Surrogate-model predictions

According to surrogate r2SCAN+rVV10, Pnma Ir2Si(010) on Pm-3m LuMg(100) has a work of separation per unit area of 4.4 J/m2.
According to surrogate r2SCAN+rVV10, PaIr$_3$ (100) (Pm$\bar{3}$m)/W (100) (Im$\bar{3}$m) has a work of separation per unit area of 5.8 J/m2.